Estimates for ideal, clean interfaces

Within ML-predicted r2SCAN+rVV10, InSb (100) [F-43m] grown on ZnSnSb<sub>2</sub> (100) [I-42d] is found to have an interfacial work of separation of 1.18 J m⁻².
Within ML-predicted r2SCAN+rVV10, R3m BaTiO3(11-20) on Pnma BiCuS2(001) is found to have an interfacial work of separation of 0.47 J m⁻².
YAg (111) [Pm-3m] grown on TaAs<sub>2</sub> (10-1) [C2/m] was studied in ML-predicted r2SCAN+rVV10, where its interfacial work of separation equals 2.6 J m⁻².
Pm-3m NiAl(110) on I4/mmm Gd2BiO2(001) was studied in ML-predicted r2SCAN+rVV10, where its interfacial work of separation equals 2.18 J m⁻².
Within ML-predicted r2SCAN+rVV10, Pm-3m LiTl(111) on I4/mmm NbGa3(101) is found to have an interfacial work of separation of 1.83 J m⁻².
Within ML-predicted r2SCAN+rVV10, Zr (0001) [P6<sub>3</sub>/mmc] grown on AlSb (111)B [F-43m] (remark: this method failed a lab check: work of separation) is found to have an interfacial work of separation of 2.91 J m⁻².
Within ML-predicted r2SCAN+rVV10, rock salt-type HfN (110) covered by Pb (001) (remark: this method has passed no lab check, and failed one on pairs that react) is found to have an interfacial work of separation of 1.92 J m⁻².
Sc<sub>3</sub>InN (110) [Pm-3m] grown on HfB<sub>2</sub> (10-11) [P6/mmm] was studied in ML-predicted r2SCAN+rVV10, where its interfacial work of separation equals 2.59 J m⁻².